Output of a DFT surrogate for real and hypothetical materials:

1. Fe2 Mn5 Rh7 Sn4 Y3 (P4̄m2, No. 115): ML-HSE06 predicted VBM–CBM gap 0.00 eV
2. MgSi2 (Fddd): ML-r²SCAN electrical resistivity at 300 K 18.0 μΩ-cm
3. crystalline Ru₃Nb deposited on hafnium silicate, interfacial oxygen 4.5 nm⁻²: ML-r²SCAN (remark: a learned potential made the glass) ideal work of separation with unrelaxed surfaces 1.61 J/m^2
4. Ir1 O16 Os7 (Immm, No. 71), vacancy-mediated O self-diffusion, path: the easiest: ML-r2SCAN on a learned potential's paths diffusion barrier 2.45 eV
5. Cu1 La2 S5 Sb1 (Pnma, No. 62): ML-r2SCAN+rVV10 (remark: without LO-TO splitting) highest phonon wavenumber at q = 0 (without LO–TO splitting) 343 cm⁻¹
6. Ca2 Ge4 Ni1 Pd3 (P4̄m2, No. 115), (110) slab: ML-r²SCAN surface energy per unit area 1.04 J/m^2
7. crystalline calcium deposited on alumina: ML-r²SCAN (remark: a learned potential made the glass) ideal work of separation with unrelaxed surfaces 3.02 J/m^2
8. In1 O5 Si1 Tb1 (Imma, No. 74): ML-r²SCAN bulk modulus K 162 GPa
9. CaSn0.25Ti0.75O3/NaTa0.5Sb0.5O3 on PbHf0.25Ti0.75O3(001): an ML model of a dielectric-dependent hybrid + spin-orbit coupling (remark: this method failed a lab check) VBO (CaSn₀.₂₅Ti₀.₇₅O₃ relative to NaTa₀.₅Sb₀.₅O₃) 0.40 eV
10. Gd2 In7 O15 Y1 (C2/m, No. 12), vacancy-mediated Y self-diffusion, ion charge: 3, path: the easiest: ML-HSE06 on a learned potential's paths diffusion barrier 3.03 eV
11. Mn2RuO6 (P42/mnm): ML-r2SCAN+U rigidity modulus 114 GPa
12. rhombohedral lanthanum aluminate (112̄0)/PdP₂O₆ (010) stack: ML-r2SCAN+rVV10 (remark: this method failed a lab check) separation work 1.02 J/m^2
13. BiSr deposited on zirconia: ML-r²SCAN (remark: a learned potential made the glass) ideal work of separation with unrelaxed surfaces 1.85 J/m^2
14. ZnNbF6 (P21/c), (10-1) surface: ML-r²SCAN surface energy per unit area 0.33 J/m^2
15. Na1 O8 P3 (P3̄, No. 147): ML-HSEsol (remark: without LO-TO splitting) highest phonon wavenumber at q = 0 (without LO–TO splitting) 1359 cm⁻¹
16. Mg11 S5 Sb4 (R3̄m, No. 166): ML-r²SCAN predicted VBM–CBM gap 0.79 eV
17. L21 Ru₂NbAl: ML-r2SCAN+rVV10 formation energy per atom -0.77 eV/atom
18. MgAl2Si2O7F2 (I213): ML-r2SCAN and HSE06 optical dielectric constant 2.36
19. amorphous Fe60P14Ta26: ML-r²SCAN (remark: a learned potential made the glass) formation energy per atom -0.08 eV/atom
20. amorphous SiO₂/HfO₂ gate stack with 75% Au–25% Ag oxide dipole layer: ML-r²SCAN (remark: a learned potential made the glass; this method failed a lab check; the HfO2 is largely crystalline) V_th shift -0.726 V
21. B4 Mg1 Mo1 (Pbam, No. 55), (110) slab: ML-r²SCAN workfunction 4.45 eV
22. Al2 Ga2 Sn1 (P4/mbm, No. 127), (201) slab: ML-r²SCAN workfunction 4.13 eV
23. amorphous SiO2/HfO2 with an oxide layer of 75% Sc and 25% In: ML-r²SCAN (remark: a learned potential made the glass; this method failed a lab check; the HfO2 is largely crystalline) V_th shift -0.115 V
24. Fe1 Ga5 Ir2 (P4̄n2, No. 118): ML-r²SCAN formation energy per atom -0.32 eV/atom
25. NbSi2 on CdS(10-10): ML-r²SCAN areal energy density of the interface 1.43 J/m^2
26. Li4Ba2CaSi2N6 (C2/m): ML-HSE06 predicted VBM–CBM gap 2.96 eV
27. ordered Ga₀.₅Al₀.₅S (P6̄m2, No. 187): ML-r2SCAN and r2SCAN+rVV10 static k value 7.7
28. S8 Sr1 V4 (R3m, No. 160): ML-r²SCAN (remark: without LO-TO splitting) highest phonon wavenumber at q = 0 (without LO–TO splitting) 425 cm⁻¹
29. Pb₀.₅Ca₀.₅TiO₃–LaSc₀.₅Al₀.₅O₃ heterointerface on SrTiO₃(001): an ML model of a dielectric-dependent hybrid + spin-orbit coupling (remark: this method failed a lab check) CBO (LaAl₀.₅Sc₀.₅O₃ relative to Ca₀.₅Pb₀.₅TiO₃) 2.65 eV
30. Ga4 Pd2 Y1 (Pnma, No. 62), (001) slab: ML-r²SCAN workfunction 4.10 eV
31. DyN₀.₂₇O₁.₀₉/Ge₇Sn insulator-semiconductor interface: ML-r2SCAN with hybrid band edges (remark: a learned potential made the glass; this method failed a lab check; 4f levels left out) ΔE_c (Dy₁O₁.₀₉N₀.₂₇ minus Ge₇Sn) 2.33 eV
32. I6 Rb4 Sr1 (R3̄c, No. 167), (101̄4) slab: ML-r2SCAN+rVV10 VBM depth below vacuum 5.70 eV